{"compound": "K2Ti4Ag2P2O15", "space_group": "Pnma", "method": "ML-DFT (r2SCAN)", "hole density of states mass [m_e]": 12}
{"compound": "InK4O12U3", "space_group": "I4/mmm", "method": "ML-r2SCAN+U", "hole density of states mass [m_e]": 33}
{"compound": "ClF2H10Hf4N", "space_group": "P2_1/c", "method": "ML-r2SCAN+rVV10", "hole density of states mass [m_e]": 2.1}
{"compound": "As2Ba3In8O16Pt", "space_group": "I-4", "method": "ML-DFT (r2SCAN)", "hole density of states mass [m_e]": 10}
{"compound": "dinitrogen trioxide", "space_group": "R-3", "method": "ML-r2SCAN+rVV10", "hole density of states mass [m_e]": 11}
{"compound": "Ag3Br18Ca2Cs3Sr4", "space_group": "P-1", "method": "ML-r2SCAN+rVV10", "hole density of states mass [m_e]": 6}
{"compound": "C8H6Br2O4", "space_group": "P2_1/c", "method": "ML-r2SCAN+rVV10", "hole density of states mass [m_e]": 5}
{"compound": "Fr2KCrF6", "space_group": "Fm-3m", "method": "ML-r2SCAN+U", "hole density of states mass [m_e]": 33}
{"compound": "Ga2H8PdRb", "space_group": "I-4", "method": "ML-DFT (r2SCAN)", "hole density of states mass [m_e]": 4}
{"compound": "F10H6N18", "space_group": "C2", "method": "ML-r2SCAN+rVV10", "hole density of states mass [m_e]": 14}
{"compound": "Cl9MoSr3", "space_group": "Cc", "method": "ML-r2SCAN+U", "hole density of states mass [m_e]": 7}
{"compound": "ZnFeScO4", "space_group": "Imma", "method": "ML-r2SCAN+U", "hole density of states mass [m_e]": 2.9}
{"compound": "La2H2CCl5F3", "space_group": "P3m1", "method": "ML-r2SCAN+rVV10", "hole density of states mass [m_e]": 5}
{"compound": "CsF5Ge", "space_group": "C2/c", "method": "ML-DFT (r2SCAN)", "hole density of states mass [m_e]": 17}
{"compound": "CoFe2O7Sc2", "space_group": "P6_3mc", "method": "ML-r2SCAN+U", "hole density of states mass [m_e]": 7}
{"compound": "C14H14B2P2NiO8S4", "space_group": "P-1", "method": "ML-r2SCAN+rVV10", "hole density of states mass [m_e]": 9}
{"compound": "La2O11Ti4", "space_group": "P2_1", "method": "ML-DFT (r2SCAN)", "hole density of states mass [m_e]": 9}
{"compound": "MoO4W", "space_group": "P2/c", "method": "ML-r2SCAN+U", "hole density of states mass [m_e]": 3.7}
{"compound": "MgFeCl4", "space_group": "I4mm", "method": "ML-r2SCAN+U+rVV10", "hole density of states mass [m_e]": 13}
{"compound": "O8SiSn3", "space_group": "Immm", "method": "ML-DFT (r2SCAN)", "hole density of states mass [m_e]": 1.8}
{"compound": "CrCuSe4Zr", "space_group": "P4_122", "method": "ML-DFT (r2SCAN)", "hole density of states mass [m_e]": 1.0}
{"compound": "C14H14N2NiO5S2", "space_group": "P-1", "method": "ML-r2SCAN+rVV10", "hole density of states mass [m_e]": 8}
{"compound": "CaHg2S6Te3", "space_group": "Imm2", "method": "ML-DFT (r2SCAN)", "hole density of states mass [m_e]": 1.5}
{"compound": "Mg2MoO7Te", "space_group": "P2_1", "method": "ML-DFT (r2SCAN)", "hole density of states mass [m_e]": 8}
{"compound": "I6Na2Ni", "space_group": "Fm-3m", "method": "ML-DFT (r2SCAN)", "hole density of states mass [m_e]": 3.5}
{"compound": "F5Na4Tl", "space_group": "I4", "method": "ML-DFT (r2SCAN)", "hole density of states mass [m_e]": 5}
{"compound": "C12H21ClO3Sn2", "space_group": "P-1", "method": "ML-r2SCAN+rVV10", "hole density of states mass [m_e]": 10}
{"compound": "potassium selenate", "space_group": "C2/m", "method": "ML-r2SCAN+rVV10", "hole density of states mass [m_e]": 9}
{"compound": "Ge10H10Br2HgN6O2", "space_group": "P-1", "method": "ML-r2SCAN+rVV10", "hole density of states mass [m_e]": 4}
{"compound": "Hf2S6Te", "space_group": "C2/m", "method": "ML-r2SCAN+rVV10", "hole density of states mass [m_e]": 1.7}
{"compound": "Al2CdIn2MnS12Te2", "space_group": "C2/c", "method": "ML-DFT (r2SCAN)", "hole density of states mass [m_e]": 5}
{"compound": "B3H19C10IF", "space_group": "P-4", "method": "ML-r2SCAN+rVV10", "hole density of states mass [m_e]": 11}